Estimates, from a fitted model

For each compound: ML-estimated highest zone-centre phonon frequency [cm-1]; ML-estimated volume per atom [Å³/atom]
PrMn$_2$NbO$_6$: 745 12.35
LaRh3Nd4O12: 652 12.98
As$_{0.53}$GaP$_{0.47}$: 364 21.5
FeAg$_2$PbS$_4$: 341 23.2
NdBSO6: 1356 11.64
CsFe2F7: 626 15.64
MnBi$_2$H$_8$C$_{12}$N$_8$ (P$\bar{1}$, no. 2): 3397 13.43
Ge$_3$Si$_2$Te$_6$: 443 29.2
PrFeN$_2$: 671 13.88
C$_2$CuLi: 1973 14.85
PrAs3O9: 967 13.37
ZrSeO4: 914 14.55
NiS$_{1.66}$Se$_{0.34}$: 460 15.87
Mg$_3$Ga$_2$: 287 19.90
La2NiP2PdS10: 588 21.8
EuCr2Se4: 277 22.3
Rb$_2$SrBr$_4$: 149 39.4
Al3HgH11: 2122 12.36
Ni$_2$GeS$_4$: 404 16.72
CsTa(GeO3)3: 990 16.08
Y2SbPt2: 189 22.0
NbBr$_2$O: 645 23.0
Nb$_{0.89}$V$_{0.11}$S$_2$: 421 19.16
RbFe$_4$V$_3$O$_{12}$: 822 12.07
IrB$_6$: 1086 7.87
GaAs$_{0.77}$Sb$_{0.23}$: 263 23.9
Pb$_2$WO$_4$: 769 16.71
Nb$_2$SnS$_5$: 430 20.5
ZrWF$_{10}$: 854 14.66
Mn0.75Mg0.25As: 274 18.06
Cu$_6$Se$_2$S$_6$Cl$_3$: 406 19.65
Sb$_{22}$O$_{54}$: 875 11.38